Q: What does ML-r2SCAN+rVV10 with HSE06 band edges give for the interface between Ag(111) and NaF(001)?
A: The electron barrier is 4.25 eV.